* C8O8ClN3S (P-1): ML-r2SCAN+rVV10 shifted to the HSE06 gap reciprocal dispersive power 7
* B₂Br₃Ce₃S₆ (P6₃/m, #176): ML-r2SCAN+U shifted to the HSE06 gap reciprocal dispersive power 31
* H₂O₆P₂Ta (P3̄m1, #164): ML-r2SCAN+rVV10 shifted to the HSE06 gap reciprocal dispersive power 27
* O₆TaV₂ (Pc, #7): ML-r2SCAN+U shifted to the HSE06 gap reciprocal dispersive power 10
* Ca₂O₈TeW (I4̄, #82): ML-r2SCAN shifted to the HSE06 gap reciprocal dispersive power 38
* MoNb₁₂O₃₃ (P1, #1): ML-r2SCAN shifted to the HSE06 gap reciprocal dispersive power 20
* AgBaH₄Na (P3m1, #156): ML-r2SCAN shifted to the HSE06 gap reciprocal dispersive power 12
* F₆MgMoPd (P3̄1c, #163): ML-r2SCAN+U shifted to the HSE06 gap reciprocal dispersive power 12